Estimated by a model fitted to DFT

Within ML-estimated r2SCAN+rVV10, P-421c Pd4S(100) on Cmcm Ca3VN3(010) (remark: this method failed a lab check: work of separation) is found to have a work of separation of 1.94 J/m2.
Fm-3m Al(100) on P63mc Ru7B3(10-10) was studied in ML-estimated r2SCAN+rVV10, where its work of separation equals 4.45 J/m2.
Sc(0001) on N-ended TaN(11−21) (ε-TaN structure) was studied in ML-estimated r2SCAN+rVV10 (remark: this method has passed no lab check, and failed one on pairs that react), where its work of separation equals 4.47 J/m2.
Within ML-estimated r2SCAN+rVV10, R-3m Bi2Te2Se(0001) on I41/a CaWO4(001) is found to have a work of separation of 0.27 J/m2.
Within ML-estimated r2SCAN+rVV10, a film of hexagonal Tb(10-11) on B1 MgO(100) (remark: this method failed a lab check: work of separation) is found to have a work of separation of 0.83 J/m2.
Within ML-estimated r2SCAN+rVV10, a film of face-centered cubic Rh(110) on cubic antiperovskite K₃AuO(110) (remark: this method failed a lab check: work of separation) is found to have a work of separation of 1.47 J/m2.
a film of body-centered cubic Mo(111) on cubic TbHg(110) was studied in ML-estimated r2SCAN+rVV10, where its work of separation equals 3.09 J/m2.
Within ML-estimated r2SCAN+rVV10, Fm-3m Rh(110) on Pa-3 RuTe2(100) (remark: this method failed a lab check: work of separation) is found to have a work of separation of 2.37 J/m2.